Approximate values from a learned model for known or invented materials:

Calculations on non-crystalline Se₀.₇₄Te₀.₁₈Ag₀.₀₈ with ML-r2SCAN+rVV10 (remark: a learned potential made the glass) yield a mass per unit volume of 5.1 g/cm³.
With ML-r2SCAN+rVV10, we obtain for non-crystalline Ge₀.₄Lu₀.₃₁S₀.₂₉ (remark: a learned potential made the glass) a mass per unit volume of 7.3 g/cm³.
With ML-r2SCAN, we obtain for a-Co₀.₅₅Cu₀.₃₂Y₀.₁₃ (remark: a learned potential made the glass) a mass per unit volume of 7.9 g/cm³.
Calculations on non-crystalline Al₀.₄₆Si₀.₃₃Ti₀.₂₁O₁.₇₇ with ML-r2SCAN+rVV10 (remark: a learned potential made the glass) yield a mass per unit volume of 2.9 g/cm³.
Calculations on amorphous Si91Cu9 oxide with ML-r2SCAN+rVV10 (remark: a learned potential made the glass) yield a mass per unit volume of 2.4 g/cm³.
With ML-r2SCAN+rVV10, we obtain for amorphous Sb21Al6Te60Se13 (remark: a learned potential made the glass) a mass per unit volume of 5.5 g/cm³.
With ML-r2SCAN+rVV10, we obtain for non-crystalline Ga₀.₇₅Y₀.₂₅Ox (remark: a learned potential made the glass) a mass per unit volume of 5.2 g/cm³.
With ML-r2SCAN+rVV10, we obtain for non-crystalline Se₀.₄₇As₀.₃₉Ge₀.₁₄ (remark: a learned potential made the glass) a mass per unit volume of 4.4 g/cm³.